Machine-learning estimates, not calculations

| Formula | Method | Work of separation W_sep [J m⁻²] |
|---|---|---|
| P-31m BaSb2O6(11-20)/P42/m La2Pd2O5(110) interface | ML-r2SCAN+rVV10 | 1.44 |
| P4/mbm Hf3Ge2(111)/Cmcm ScGe(001) interface | ML-r2SCAN+rVV10 | 2.79 |